ML-r²SCAN+rVV10 gives As1 Cs2 In1 Te1 (C2/m) (remark: without LO-TO splitting) a maximum zone-center phonon frequency (no LO-TO splitting) of 201 cm-1.

an ML model of the study of a defect (r²SCAN, against HSE06's band edges, with one trapped carrier's self-interaction removed) gives a N-on-Te substitution in Li6 Mg1 Sn3 Te12 Zn2 (P1) (remark: further charges may be stable) a defect formation energy E$_f$ (E$_F$ at midgap, most favorable chemical potentials) of 2.53 eV.

ML-r2SCAN predicts that melt-quenched amorphous Cu$_{16}$Ge$_9$Te$_8$Se$_{67}$ (remark: a learned potential made the glass) has a static k value of 12.8.

ML-r²SCAN+rVV10 gives Bi2 Cl7 Fr1 (P2$_1$/m) an effective mass of holes of 2.27 mₑ.

ML-r²SCAN+rVV10 and HSE06 predicts that Ga9Te5Se5 (P3121) has a total (electronic + ionic) dielectric constant of 9.9.

ML-r2SCAN gives Ca2 Nb1 S6 Sc1 (P2/m) a total (electronic + ionic) dielectric constant of 75.

ML-r²SCAN+rVV10 gives the (10$\bar{1}$) face of Br6 K1 V1 (C2/c) a VBM depth below vacuum of 6.87 eV.

ML-r²SCAN+rVV10 predicts that melt-quenched amorphous Si$_{22}$C$_{22}$N$_{42}$H$_{14}$ (at.%, 2.138 g/cm3) (remark: a learned potential made the glass) has a ΔE$_f$ of -0.51 eV per atom.